Machine-learning estimates, not calculations

ML-estimated HSE06 run on α-Al2O3, nearest-neighbor pair of Ta replacing an Al atom and a P_Al substitution finished: equilibrium binding energy at the conduction band's bottom = 0.87 eV
ML-estimated HSE06 run on monoclinic ZrO2 (P21/c), interstitial Ni next to interstitial Ni finished: binding energy for E_F pinned at the conduction band's bottom = 0.53 eV
ML-estimated HSE06 run on SiGe, ordered as zinc blende (the real alloy is random), C on Si's site next to O on Ge's site finished: binding energy (positive if they attract) (C_Si(0) + O_Ge(0) → C_Si–O_Ge(0)) = 0.86 eV
ML-predicted HSE06 run on zinc-blende GaAs, As occupying one Ga site next to substitutional Fe on the Ga site finished: energy gain upon As_Ga(0) + Fe_Ga(-1) → As_Ga–Fe_Ga(-1) = 0.12 eV
ML-HSE06 run on 2H-MoS2 (P63/mmc), first-neighbour pair formed by the Ca_Mo substitutional defect and a single Se atom replacing S finished: complex binding energy for total charge 0 = 0.24 eV
estimated HSE06 run on β-Si3N4, Si at a site normally held by N directly beside a single P atom replacing N finished: binding energy (positive if they attract) (P_N(-2) + Si_N(-1) → P_N–Si_N(-3)) = 0.23 eV
estimated HSE06 run on rhombohedral LaAlO3 (R-3c), Mg on La's site next to Mn on La's site finished: stabilization energy of the pair in Mg_La(-1) + Mn_La(0) → Mg_La–Mn_La(-1) = 0.25 eV
ML-estimated HSE06 run on monoclinic HfO2, N occupying one O site in the first coordination shell of a single Mn atom replacing Hf finished: binding energy in the neutral charge state = 1.18 eV
ML-predicted HSE06 run on cubic Sc2O3 (Ia-3), Mo on the Sc sublattice with N at a site normally held by O as its nearest neighbour finished: charge-conserving binding energy for Mo_Sc(+1) + N_O(-1) → Mo_Sc–N_O(0) = 0.97 eV
estimated HSE06 run on diamond cubic Si (Fd-3m), Co interstitial with the Si interstitial as its nearest neighbour finished: binding energy (positive if they attract) (Fermi level at the valence band's top) = -0.28 eV
surrogate HSE06 run on InGaZnO4 (P2/m), Be-on-Zn substitution with Sr on the Zn sublattice as its nearest neighbour, an ordered alloy finished: complex binding energy for total charge 0 = 0.32 eV
ML-HSE06 run on β-Ga2O3, nearest-neighbor pair of an extra, interstitial C atom and N at an O site finished: binding energy (positive if they attract) (N_O(+1) + C_i(+2) → N_O–C_i(+3)) = 0.34 eV